Machine-learning estimates, not calculations

Q: What does ML-estimated r2SCAN+rVV10 give for tetragonal Si3Ge (210) [diamond structure (310)] on a monoclinic As2S3 (010) substrate?
A: The work of separation is 0.98 J m-2.

Q: What does ML-estimated r2SCAN+rVV10 give for cubic RuAl (110) on a rhombohedral Ba2BiSbO6 (11-20) substrate (remark: this method failed a lab check: work of separation)?
A: The work of separation is 2.38 J m-2.

Q: What does ML-estimated r2SCAN+rVV10 give for monoclinic NdSe2 (10-2) on an orthorhombic CaBr2 (100) substrate?
A: The work of separation is 0.5 J m-2.

Task: estimate the ML-estimated r2SCAN+rVV10 result for Bi(0001) on TiO2(101) (anatase structure) (remark: this method failed a lab check: a work of adhesion's change between two substrates).
Answer: work of separation 0.32 J m-2